Estimated by a model fitted to DFT

## film of orthorhombic Cu2SnTe3(101) on rhombohedral Y2C(0001)
ML-r²SCAN+rVV10 results
ideal work of separation (W_sep): 2.17 J m⁻²

## film of hexagonal Pt2Ge(10-11) on bcc Ta(110)
ML-r²SCAN+rVV10 results
ideal work of separation (W_sep): 4.88 J m⁻²

## film of cubic SrTl(100) on wurtzite CuI(10-10)
ML-r²SCAN+rVV10 results
remark: this method failed a lab check: work of separation
ideal work of separation (W_sep): 1.16 J m⁻²

## Fm-3m Cu(111) on Fd-3m PrPt2(111)
ML-r²SCAN+rVV10 results
ideal work of separation (W_sep): 2.86 J m⁻²

## film of cubic TiN(100) on trigonal TiSe2(0001)
ML-r²SCAN+rVV10 results
ideal work of separation (W_sep): 1.2 J m⁻²

## I41/amd Sn(100) on P42/mnm MgSb2O6(001)
ML-r²SCAN+rVV10 results
remark: this method failed a lab check: work of separation
ideal work of separation (W_sep): 1.75 J m⁻²

## film of rhombohedral AlF3(10-11) on tetragonal ScPO4(110)
ML-r²SCAN+rVV10 results
ideal work of separation (W_sep): 1.38 J m⁻²

## film of tetragonal YB4(110) on fluorite CaF2(111)
ML-r²SCAN+rVV10 results
remark: this method failed a lab check: work of separation
ideal work of separation (W_sep): 1.06 J m⁻²